Surrogate-model predictions

We ran estimated HSE06 on a P–vacancy defect pair (PO–VO) in monoclinic zirconium dioxide (P21/c) and found that its pairing energy for P(O)^{3+} + V(O)^{2+} → (P(O)-V(O))^{5+} (energy cost of separating the pair) is 0.1 eV.
We ran ML-HSE06 on a Li–P defect pair (LiCa–PCa) in α-calcium fluoride and found that its pairing energy for Li(Ca)^{-} + P(Ca)^{3-} → (Li(Ca)-P(Ca))^{4-} (energy cost of separating the pair) is -0.6 eV.
We ran surrogate HSE06 on Ba on Si's site next to Hf on Si's site in alpha-quartz SiO2 (P3221) and found that its pairing energy for Ba(Si)^{2+} + Hf(Si)^{0} → (Ba(Si)-Hf(Si))^{2+} (energy cost of separating the pair) is 0.85 eV.
When an O–S defect pair (OGe–SGe) in germanium-I is calculated with ML-predicted HSE06, the pairing energy for O(Ge)^{+} + S(Ge)^{+} → (O(Ge)-S(Ge))^{2+} (energy cost of separating the pair) is 2.27 eV.
When an In–Be defect pair (In(Hf)–Be(i)) in monoclinic hafnia (P21/c) is calculated with estimated HSE06, the pairing energy for In(Hf)^{-} + Be(i)^{2-} → (In(Hf)-Be(i))^{3-} (energy cost of separating the pair) is 0.07 eV.
When a Mn–Mn defect pair (Mn(i)–Mn(i)) in zinc-blende gallium(III) phosphide (F-43m) is calculated with surrogate HSE06, the pairing energy for Fermi energy at mid-gap (energy cost of separating the pair) is 0.74 eV.
We ran surrogate HSE06 on a Ge–Cr defect pair (Ge(Si)–Cr(i)) in β-silicon nitride and found that its pairing energy for Ge(Si)^{0} + Cr(i)^{-} → (Ge(Si)-Cr(i))^{-} (energy cost of separating the pair) is 1.61 eV.
We ran ML-HSE06 on As on O's site next to Zn on Ge's site in rutile GeO2 (P42/mnm) and found that its pairing energy for neutral pair from neutral constituents (energy cost of separating the pair) is 3.1 eV.
When P on N's site next to interstitial K in BN (F-43m) is calculated with surrogate HSE06, the pairing energy for Fermi energy at the conduction band edge (energy cost of separating the pair) is 0.03 eV.
When a Cl–P defect pair (ClN–PN) in hexagonal gallium(III) nitride is calculated with estimated HSE06, the pairing energy for Cl(N)^{0} + P(N)^{0} → (Cl(N)-P(N))^{0} (energy cost of separating the pair) is 0.1 eV.
When a C–I defect pair (CAl–IN) in wurtzite aluminum nitride (P63mc) is calculated with ML-predicted HSE06, the pairing energy for C(Al)^{2-} + I(N)^{0} → (C(Al)-I(N))^{2-} (energy cost of separating the pair) is 4.64 eV.
We ran ML-predicted HSE06 on a Be–In defect pair (BeAl–InAl) in alpha-aluminum oxide and found that its pairing energy for Be(Al)^{0} + In(Al)^{0} → (Be(Al)-In(Al))^{0} (energy cost of separating the pair) is 0.23 eV.
We ran ML-HSE06 on an Al–F defect pair (AlGa–FAs) in zinc-blende gallium(III) arsenide and found that its pairing energy for Fermi energy at the valence band edge (energy cost of separating the pair) is 0.35 eV.
We ran surrogate HSE06 on a Mg–N defect pair (Mg(In)–N(i)) in zinc-blende indium(III) phosphide and found that its pairing energy for Fermi energy at the conduction band edge (energy cost of separating the pair) is -0.01 eV.
When a Hf–Nb defect pair (HfZr–NbSi) in zirconium orthosilicate (I41/amd) is calculated with surrogate HSE06, the pairing energy for Fermi energy at mid-gap (energy cost of separating the pair) is 0.1 eV.
When a H–Li defect pair (H(i)–Li(i)) in ordered Hf0.5Zr0.5O2 (Pc) (an ordered alloy) is calculated with ML-HSE06, the pairing energy for H(i)^{-} + Li(i)^{-} → (H(i)-Li(i))^{2-} (energy cost of separating the pair) is 0.36 eV.